Values estimated by a neural network (not simulated directly)

[ML-r²SCAN] CaTiGe3O9 (P-6c2, No. 188): static permittivity = 12.3
[ML-r2SCAN+U] Y4MgCr3O12 (P-1): bulk modulus = 193 GPa
[ML-r2SCAN+rVV10] KY2In2Bi13 (Cmcm): energy of formation = -0.25 eV per atom
[ML-r2SCAN+rVV10] SiC(10−10) (4H structure)/Re(0001) interface (remark: this method failed a lab check): work of separation = 3.71 J/m²
[ML-r2SCAN+U] BaCaZr6O13 (C2/m, No. 12): estimated band gap = 0.44 eV
[ML-r2SCAN+rVV10] (NH4)2GaBe(CN)6·2H2O (C2/c): hole mass = 8.8 m_e
[ML-RPBE] nickel gallate(1 1 0) slab (Imma, No. 74): adsorption energy of H by RPBE = -0.50 eV
[ML-r²SCAN] Sr2VF7 (P21/c): hole mass = 45 m_e
[ML-r²SCAN] Zr13Al3Pb6C5 (P-3m1), (10-13) surface: work function = 3.80 eV
[ML-r²SCAN] niobium metal (Im-3m, No. 229), dilute Y impurity: heat of solution from its element = 1.49 eV
[ML-r2SCAN+rVV10 with HSE06 band edges] ordered Mg0.5Hg0.25Cd0.25Se (I-42m, No. 121), In(Cd) defect, defect formation energy minimized over growth conditions (remark: further charges may be stable): formation energy with Fermi level in mid gap = -0.24 eV
[ML-r2SCAN with HSE06 band edges] ordered Mg0.75Zn0.25O (P-43m, No. 215), Li(Zn) defect (remark: further charges may be stable): transition level above valence band (0/-1) = 1.74 eV
[ML-HSE06] HfTeO5(2 2 -1) slab (C2/c, No. 15), from the bulk band edges: ionization potential = 8.30 eV
[ML-r2SCAN and r2SCAN+rVV10] MgGa2Te3Se (P1, No. 1): static permittivity = 10.0
[ML-r2SCAN+rVV10] NiSi2(111)/single-layer α-In2Se3 (octahedral In down): unrelaxed work of separation = 0.80 J/m²
[ML-r2SCAN+rVV10 with HSE06 band edges] P4mm PbTiO3(100) on I4/mmm Ba2SnO4(001): valence offset (film less substrate) = 1.17 eV
[ML-r²SCAN] Al (P63/mmc), dilute Ta solute: heat of solution from its element = -0.54 eV
[ML-r2SCAN with HSE06 band edges] Sr6Pd5O15 (C2, No. 5), Br(O) defect (remark: further charges may be stable): transition level above valence band (+1/0) = 1.39 eV
[ML-r2SCAN+rVV10] Ti2N(210)/PtP2(100) junction (remark: this method failed a lab check): work of separation = 3.69 J/m²
[ML-r²SCAN] Cr2ZnAu2 (Cmmm), (010) surface: work function = 4.62 eV
[ML-HSE06] Rb2AgVS4 (Fddd, No. 70), O(S) defect (remark: further charges may be stable): transition level above valence band (0/-1) = 2.56 eV
[ML-r²SCAN] NaCaVO4 (Cmcm, No. 63): mean electron mass = 3.3 electron masses
[ML-r²SCAN] Lu3BS6(3 1 0) slab (Cmc21, No. 36), from the bulk band edges: ionization potential = 6.13 eV
[ML-r2SCAN with HSE06 band edges] SrCu2O2 (I41/amd, No. 141), Co(Sr) defect, defect formation energy minimized over growth conditions (remark: further charges may be stable): formation energy with Fermi level in mid gap = 1.75 eV
[ML-HSE06] K4Ti4Mo3PtN26 (R-3m, No. 166): estimated band gap = 1.31 eV
[ML-HSE06 + spin-orbit coupling] In0.125Al0.375Ga0.5As0.1875Sb0.8125–In0.4375Al0.5625Sb heterointerface, (001) orientation, at the in-plane lattice constant of InAs (remark: this method failed a lab check): hole barrier from the first layer into the second = -0.13 eV
[ML-HSE06 + spin-orbit coupling] In0.75Ga0.25As0.75Sb0.25/In0.9375Ga0.0625P0.3125Sb0.6875 on Al0.875Ga0.125Sb(001) (remark: this method failed a lab check): electron barrier from the first layer into the second = 0.39 eV
[ML-r²SCAN] Rb3NaP2O6F2 (P-3m1): hole mass = 5.4 m_e
[ML-r2SCAN+rVV10] Na3GdI3Br3 (I422, No. 97): hole mass = 1.59 m_e
[ML-r2SCAN+rVV10] bilayer Cu3S2O6Cl2 (remark: this method failed a lab check): work of separation = 0.252 J/m²
[ML-r2SCAN+D3] As0.6Se0.27Si0.13 glass (remark: a learned potential made the glass): estimated gap without tail states = 1.53 eV
[ML-DD-RSH-CAM] ordered Ba0.5Sr0.5TiTeO6 (P-1, No. 2), Sm(Ti) defect (remark: further charges may be stable; 4f levels left out): transition level above valence band (0/-1) = 2.32 eV